Estimates only: a machine-learned model predicted what each named method would give, and no value below is a calculation or measurement. Some random noise has been added.

For the Al_i defect held at the Se4V cluster in diamond cubic silicon (Fd-3m, No. 227) (remark: all defects neutral), the stepwise interstitial binding energy expected from estimated HSE06 is about 0.7 eV.
The estimated HSE06 data give the binding energy (positive if they attract) (between neutral defects) for Cr on Si's site next to Mg on Ge's site in zinc-blende SiGe (F-43m, an ordered alloy) as 1.3 eV.
Estimated E_bind (neutral pair from neutral constituents, energy released on pairing) for a pair made of substitutional nitrogen and substitutional sulfur (NGe–SGe) in diamond-cubic germanium (Fd-3m) (estimated HSE06): about 2.0 eV.
Entry for a Zn substitutional on Ge paired with Pd at an interstitial site in zinc-blende SiGe (F$\bar{4}$3m, #216, an ordered alloy): estimated HSE06 binding energy for neutral defects (> 0 is attractive) = 1.8 eV.
Applied to Mg on Si's site next to interstitial Cr in diamond cubic Si (Fd-3m), estimated HSE06 gives the binding energy E_b (neutral pair from neutral constituents, energy released on pairing) as 2.0 eV.
We consider a pair made of a substitutional Au dopant and an interstitial Cu atom in Si, for which the estimated HSE06 complex binding energy (neutral pair from neutral constituents, energy released on pairing) is 1.4 eV.
Result for a pair made of substitutional C and substitutional Hf in diamond cubic silicon, estimated HSE06 level, association energy (neutral pair from neutral constituents, isolated defects minus complex): 1.6 eV.
For a system consisting of a single Zn interstitial added to a vacancy whose nearest neighbours include three B in Si-I, the estimated HSE06 sequential binding energy (energy with which the preformed neutral cluster holds one further neutral interstitial) is 4.1 eV.
Method: estimated HSE06; property: binding energy (positive if they attract) (between neutral defects); structure: Br on Si's site next to Br on Si's site in diamond cubic Si (Fd-3m); value: about 2.5 eV.
Estimated HSE06 predicts the binding energy (positive if they attract) (between neutral defects) for a S interstitial defect next to Hf on the Si site (S$_{\mathrm{i}}$–Hf$_{\mathrm{Si}}$) in zinc-blende SiGe (modeled as an ordered alloy) to be about 1.79 eV.
We consider interstitial Au next to interstitial Ru in diamond-cubic Ge (Fd-3m), for which the estimated HSE06 E_bind for neutral pair from neutral constituents (isolated defects minus complex) is 1.1 eV.
Modelling the Re-Co pair (ReGe–CoGe) in zinc-blende SiGe (modeled as an ordered alloy) with estimated HSE06, one finds that the binding energy (positive if they attract) (between neutral defects) is 0.24 eV.
